Estimated by a model fitted to DFT

ML-r2SCAN+rVV10 predicts that Cmcm YGe(001) on Fd-3m LaRu2(100) has an ideal work of separation of 2.4 J m-2. ML-r2SCAN+rVV10 gives monoclinic TaSb2(001)/rhombohedral Y2C(0001) an ideal work of separation of 2.3 J m-2. ML-r2SCAN+rVV10 gives Cu(001)/C40-type TaSi2(10−11) (remark: this method has passed no lab check, and failed one on pairs that react) an ideal work of separation of 3.2 J m-2. ML-r2SCAN+rVV10 predicts that cubic LaPb3(110)/tetragonal SrHCl(001) (remark: this method failed a lab check: work of separation) has an ideal work of separation of 0.4 J m-2. ML-r2SCAN+rVV10 predicts that P42/mnm TaO2(110) on I4/m Nb21S8(100) has an ideal work of separation of 1.8 J m-2. ML-r2SCAN+rVV10 predicts that Be(0001)/rock salt-type VC(110) (remark: this method has passed no lab check, and failed one on pairs that react) has an ideal work of separation of 4.2 J m-2. ML-r2SCAN+rVV10 gives cubic V3Sb(100)/rhombohedral Ga2O3(10-11) (remark: this method failed a lab check: work of separation) an ideal work of separation of 3 J m-2. ML-r2SCAN+rVV10 gives cubic CsBr(100)/tetragonal Mg2NF(001) an ideal work of separation of 0.3 J m-2. ML-r2SCAN+rVV10 gives tetragonal NbIr(101)/cubic NdTe(100) an ideal work of separation of 2.2 J m-2. ML-r2SCAN+rVV10 predicts that Pd(001)/MnP-type NiSi(011) (remark: this method has passed no lab check, and failed one on pairs that react) has an ideal work of separation of 4.3 J m-2. ML-r2SCAN+rVV10 predicts that Im-3m Li(100) on C2/m TiO(201) has an ideal work of separation of 1.6 J m-2. ML-r2SCAN+rVV10 predicts that P6/mmm ScB2(11-20) on P3121 B2O3(01-11) (remark: this method failed a lab check: work of separation) has an ideal work of separation of 1.6 J m-2. ML-r2SCAN+rVV10 gives Cmcm YGe(111) on I4/mcm W2B(101) an ideal work of separation of 3.3 J m-2. ML-r2SCAN+rVV10 predicts that tetragonal In(110)/cubic HfMo2(100) has an ideal work of separation of 3.2 J m-2. ML-r2SCAN+rVV10 gives Pmn21 WTe2(001) on I41/a SrAu2O4(100) (remark: this method failed a lab check: work of separation) an ideal work of separation of 0.7 J m-2. ML-r2SCAN+rVV10 predicts that Fm-3m Ag(100) on Pnma NiSi(111) has an ideal work of separation of 2.4 J m-2.